Properties predicted by machine learning for known or invented materials (not calculations).

Calculations on monoclinic Hf(H2PO4)(PO4)·2H2O in P2_1, No. 4 with ML-r2SCAN+rVV10 yield a bulk modulus of 35.8 GPa.
With ML-DFT-r2SCAN, we obtain for monoclinic Hf4Zr12C15 in C2, No. 5 a bulk modulus of 223 GPa.
With ML-r2SCAN+rVV10, we obtain for CsSmHf2S6 in Pnma a bulk modulus of 41.3 GPa.
Calculations on monoclinic Pt2Bi in C2/m, No. 12 with ML-DFT-r2SCAN yield a bulk modulus of 128 GPa.